The ML-estimated Debye characteristic temperature exhibited by B₃Ir₄In₄ is 268 kelvin.
The ML-estimated Debye characteristic temperature exhibited by EuSnPt is 202 kelvin.
The ML-estimated Debye characteristic temperature exhibited by Hg₂Ho₃LiGe₃ is 256 kelvin.
The ML-estimated Debye characteristic temperature exhibited by LaSiAu₃ is 199 kelvin.
The ML-estimated Debye characteristic temperature exhibited by Nb₀.₅Mn₂.₅ [P6₃/mmc, #194] is 461 kelvin.
The ML-estimated Debye characteristic temperature exhibited by BiLaSTeO is 144 kelvin.
The ML-estimated Debye characteristic temperature exhibited by Pd₃Sn₇ is 230 kelvin.
The ML-estimated Debye characteristic temperature exhibited by Si5S2 [P63/mmc] is 314 kelvin.